Surrogate-model predictions

[surrogate HSE] 4H-silicon carbide [P63mc], I–H defect pair (I_{Si}–H_{i}): binding energy (positive if they attract) (between neutral defects) = 2.58 eV
[estimated HSE] theta-Al2O3 [C2/m], Na on Al's site next to a vacancy of O (remark: shallow levels aren't counted): transition level below conduction band (+1/0) = 6.18 eV
[ML-estimated HSE] alpha-quartz SiO2 [P3221], Ge on Si's site next to P on Si's site: binding energy (positive if they attract) (Fermi level at the conduction band's bottom) = 0.53 eV
[ML-predicted HSE] MgO [Fm-3m], Cl on O's site next to a vacancy of Mg (remark: shallow levels aren't counted): transition level above valence band (0/-1) = 0.86 eV